Estimates for ideal, clean interfaces

estimated r²SCAN+rVV10 predicts that the TiGa₃ (112)/NbGa₃ (112) interface has a work per unit area to separate the interface into two free surfaces of 3.17 J/m^2.
estimated r²SCAN+rVV10 predicts that the CaHCl (001)/Sb₂Se₃ (100) interface has a work per unit area to separate the interface into two free surfaces of 0.24 J/m^2.
estimated r²SCAN+rVV10 predicts that P6/mmm ScB2(11-20) on P21/c Sr2B2O5(101) (remark: this method failed a lab check: work of separation) has a work per unit area to separate the interface into two free surfaces of 1.42 J/m^2.
estimated r²SCAN+rVV10 predicts that the TiB (001)/Ir₂P (100) interface has a work per unit area to separate the interface into two free surfaces of 6.02 J/m^2.
estimated r²SCAN+rVV10 predicts that the Ta₂B (211)/Cr (110) interface has a work per unit area to separate the interface into two free surfaces of 4.69 J/m^2.
estimated r²SCAN+rVV10 predicts that R-3m B6P(0001) on R-3c Al6Ge5(10-11) has a work per unit area to separate the interface into two free surfaces of 2.83 J/m^2.
estimated r²SCAN+rVV10 predicts that the InVO₄ (011)/BaMoO₄ (001) interface has a work per unit area to separate the interface into two free surfaces of 0.99 J/m^2.
estimated r²SCAN+rVV10 predicts that P6/mmm TaB2(0001) on Fm-3m La(100) has a work per unit area to separate the interface into two free surfaces of 3.82 J/m^2.
estimated r²SCAN+rVV10 gives the BaAg₅ (0001)/TlAgTe (001) interface (remark: this method failed a lab check: work of separation) a work per unit area to separate the interface into two free surfaces of 1.2 J/m^2.
estimated r²SCAN+rVV10 gives the Na (110)/BaSO₄ (100) interface (remark: this method failed a lab check: a work of adhesion's change between two substrates) a reversible work per unit area to separate the interface into two free surfaces of 0.69 J/m^2.
estimated r²SCAN+rVV10 gives Fm-3m Rh2P(100) on Pm-3m HfRu(111) a work per unit area to separate the interface into two free surfaces of 4.83 J/m^2.
estimated r²SCAN+rVV10 gives Cmc21 Si2N2O(010) on Pnma Ca2Ge(100) a work per unit area to separate the interface into two free surfaces of 2.5 J/m^2.